Q: What does ML-r²SCAN+rVV10 give for Cd6Bi2Te3Se3S3 (P1)?
A: The me* is 0.29 m_e.

Task: estimate the ML-r²SCAN+U, without spin-orbit coupling, over all directions result for YBiIrO6 (P-31c).
Answer: me* 1.87 m_e

Q: What does ML-r²SCAN+rVV10 give for Se2H2BSbF4 (P21)?
A: The me* is 1.00 m_e.

Task: estimate the ML-r²SCAN+rVV10 result for MgCdBi4S8 (C2/m).
Answer: me* 0.31 m_e

Q: What does ML-DFT (r2SCAN) give for Li2Ba3Nb2O7Cl4 (C2/m)?
A: The me* is 1.95 m_e.

Task: estimate the ML-DFT (r2SCAN) result for NCuO3 (P21/c).
Answer: me* 3.5 m_e

Q: What does ML-DFT (r2SCAN) give for KRa4Al2B8O18Br3 (P42nm)?
A: The me* is 0.50 m_e.

Q: What does ML-r²SCAN+rVV10 give for K4InH4Cl (I4/m)?
A: The me* is 0.82 m_e.